ML estimates for possibly hypothetical materials (not first-principles results):

When Pt3Sn (111) on top of B-type pentoxide-type tantalum pentoxide (111) is calculated with ML-r2SCAN+rVV10 (remark: this method failed a lab check), the separation work is 0.87 J/m^2.

When a single phosphorus impurity atom in Ag (P6_3/mmc) is calculated with ML-DFT (r2SCAN), the solution energy relative to the elemental solute is 0.68 eV.

When amorphous Ta43Se36Ti16Y5 oxide is calculated with ML-hybrid DFT (HSE06) (remark: a learned potential made the glass), the predicted band gap including tail states is 4.19 eV.

When sodium holmium hafnium oxide (NaHoHf2O6) (P-1) is calculated with ML-r2SCAN+rVV10, the effective mass (holes) is 3.5 mₑ.